Machine-learning estimates for materials that may not exist (not first-principles results)

crystal & space group & case & theory & remark & result \\
\hline
Hg3UO6 & P321 & - & ML-HSE06 & - & predicted band gap 3.3 eV \\
monoclinic K$_5$Ag$_3$Ti$_4$O$_{12}$ & C2/m & - & ML-HSE06 & - & total (electronic + ionic) dielectric constant 13 \\
a-B-H-N (27 at.% H and 11 at.% N, balance B, mass density 1.746 g cm⁻³) & - & - & ML-r2SCAN & a learned potential made the glass & low-frequency dielectric constant 7.3 \\
orthorhombic copper(II) gallate (101) & Imma & - & ML-r2SCAN+U & - & VBM depth below vacuum 5.8 eV \\
ScMgHf2 & P4mm & - & ML-r2SCAN & - & modulus of rigidity 41 GPa \\
GaAlN2 & P3m1 & neutral Al vacancy, Al-rich & ML-r2SCAN & - & formation enthalpy 9.6 eV \\
rhombohedral Zr$_{24}$Zn$_7$Rh & R-3 & - & ML-PBEsol with spin–orbit coupling & - & resistivity ρ at 300 K 156 μΩ cm \\
Ta3SCl7 & Pban & - & ML-r2SCAN+rVV10 & - & compression modulus 32 GPa \\
tetragonal Zr$_2$MoPt & P4/mmm & (Pt_Zr + Zr_Pt) defect complex, charge: 0 & ML-r2SCAN & - & formation energy of a close antisite pair 2.3 eV \\
a-Ta$_{0.59}$Si$_{0.41}$ & - & - & ML-r2SCAN+rVV10 & a learned potential made the glass & elastic modulus 204 GPa \\
orthorhombic Cr$_3$AlSi$_5$ (010) & Fmm2 & - & an ML model of the study of adsorption in HSE06+D4 (starting from r2SCAN's structures) & - & E$_{ads}$(H) from HSE06+D4 -0.4 eV \\
a-Si$_{0.51}$La$_{0.31}$Mg$_{0.18}$O$_{1.665}$ & - & - & an ML model of a learned potential & - & volumetric mass density 3.9 g/cm³ \\
trigonal MnAu$_2$Sn$_3$ & P3m1 & - & ML-r2SCAN & - & E$_{form}$ -0.1 eV/atom \\
tetragonal IrPd$_2$Al$_3$ & P4/mmm & - & ML-r2SCAN & - & Drude plasma energy ħΩ_p 6.2 eV \\
Ag5Sn & R32 & - & ML-r2SCAN & - & resistivity ρ at 300 K 9 μΩ cm \\
orthorhombic AuP (121) & Imma & - & an ML model of the study of adsorption in HSE06+D4 (starting from r2SCAN's structures) & - & E$_{ads}$(O) from HSE06+D4 0.8 eV \\